Predictions of a model fitted to DFT for real and hypothetical materials (not first-principles results):

amorphous Si55Y25Al20 oxynitride with 6% N
functional: an ML model of a learned potential
ρ: 3.2 g/cm3

glassy Ge-Al-O-N (cation ratio Ge:Al = 55:45, N/(N+O) = 0.4)
functional: an ML model of a learned potential
ρ: 3.6 g/cm3

glassy Ga–Ge–Sb–Te–Se (7 at.% Ga, 13 at.% Ge, 27 at.% Sb, 41 at.% Te and 12 at.% Se)
functional: an ML model of a learned potential
ρ: 5.6 g/cm3

glassy As–Te (12 at.% As and 88 at.% Te)
functional: an ML model of a learned potential
ρ: 5.8 g/cm3

glassy Si–As–Se (11 at.% Si, 10 at.% As and 79 at.% Se)
functional: an ML model of a learned potential
ρ: 3.8 g/cm3

glassy Ga-Al-O-N (cation ratio Ga:Al = 56:44, N/(N+O) = 0.34)
functional: an ML model of a learned potential
ρ: 3.8 g/cm3

glassy Si0.52Y0.37Al0.11Ox
functional: an ML model of a learned potential
ρ: 3.5 g/cm3

glassy Si–Sb–Te–Se (27 at.% Si, 31 at.% Sb, 22 at.% Te and 20 at.% Se)
functional: an ML model of a learned potential
ρ: 4.6 g/cm3

glassy Si0.66Ta0.23Al0.11Ox
functional: an ML model of a learned potential
ρ: 3.3 g/cm3

glassy Si-Y-O-N (cation ratio Si:Y = 83:17, N/(N+O) = 0.36)
functional: an ML model of a learned potential
ρ: 3.1 g/cm3

glassy Ga–Sb–Te–S (20 at.% Ga, 7 at.% Sb, 5 at.% Te and 68 at.% S)
functional: an ML model of a learned potential
ρ: 3.3 g/cm3

amorphous Ga6Sb4Se78S12
functional: an ML model of a learned potential
ρ: 4.0 g/cm3

glassy Ti0.61Mg0.34Lu0.05Ox
functional: an ML model of a learned potential
ρ: 4.3 g/cm3

amorphous As44Sc30Sr26 oxide
functional: an ML model of a learned potential
ρ: 4.0 g/cm3

amorphous Ge20As9Ga9Te62
functional: an ML model of a learned potential
ρ: 5.3 g/cm3

amorphous Si21Ge13S53Se13
functional: an ML model of a learned potential
ρ: 2.2 g/cm3

glassy Si-Y-O-N (cation ratio Si:Y = 71:29, N/(N+O) = 0.4)
functional: an ML model of a learned potential
ρ: 3.5 g/cm3

glassy Ge–Te–S (22 at.% Ge, 58 at.% Te and 20 at.% S)
functional: an ML model of a learned potential
ρ: 4.7 g/cm3

amorphous Sb83La17 oxide
functional: an ML model of a learned potential
ρ: 4.8 g/cm3

amorphous Si84Sr16 oxynitride with 17% N
functional: an ML model of a learned potential
ρ: 2.8 g/cm3

amorphous Si58Y42 oxynitride with 29% N
functional: an ML model of a learned potential
ρ: 3.9 g/cm3

glassy Si-Y-O-N (cation ratio Si:Y = 69:31, N/(N+O) = 0.16)
functional: an ML model of a learned potential
ρ: 3.4 g/cm3

amorphous Si59Al38La3 oxide
functional: an ML model of a learned potential
ρ: 2.5 g/cm3

glassy Si–As–Se (13 at.% Si, 46 at.% As and 41 at.% Se)
functional: an ML model of a learned potential
ρ: 3.9 g/cm3